Values estimated by a neural network for known or invented materials (not calculations).

Crystal	Symmetry	System	Functional	Remark	Ionization potential [eV]
monoclinic WCdF6	#12	(11-1) surface, from the bulk band edges	ML-r2SCAN	-	6.3
LiAg2AsTeS3	Pmn21	(120) surface, from the bulk band edges	ML-r²SCAN+rVV10	-	5.5
cubic TmHO	#215	(100) surface, from the bulk band edges	ML-r2SCAN	4f levels left out	5.7
LaSc(BO3)2	P21/c	(11-1) surface, from the bulk band edges	ML-r2SCAN	-	6.8
BaCaF4	P21/c	(11-1) surface, from the bulk band edges	ML-r2SCAN	-	8.1
orthorhombic CuBi2KS4	#36	(110) surface, from the bulk band edges	ML-HSE06	-	4.9
tetragonal SrMg3O4	#123	(110) surface, from the bulk band edges	ML-r2SCAN	-	4.1
monoclinic W2SrTeO9	#4	(001) surface, from the bulk band edges	ML-HSE06	-	8.6
SrAg2GeS4	Ama2	(010) surface, from the bulk band edges	ML-r²SCAN+rVV10	-	5.0
orthorhombic HgCu2GeS4	#31	(111) surface, from the bulk band edges	ML-HSE06	-	5.7
Bi2SiO5	Cmc21	(310) surface, from the bulk band edges	ML-r2SCAN	-	6.7
monoclinic Ti3SiO8	#15	(10-1) surface, from the bulk band edges	ML-HSE06	-	8.7
monoclinic Cu4Zn4SiS8	#12	(112) surface, from the bulk band edges	ML-r²SCAN+rVV10	-	5.2
monoclinic Lu2GeO5	#15	(20-1) surface, from the bulk band edges	ML-r2SCAN	-	7.1
SrAc2Al2O7	I4/mmm	(103) surface, from the bulk band edges	ML-HSE06	-	5.5
orthorhombic Na2Si2P2S11	#62	(100) surface, from the bulk band edges	ML-r²SCAN+rVV10	-	6.0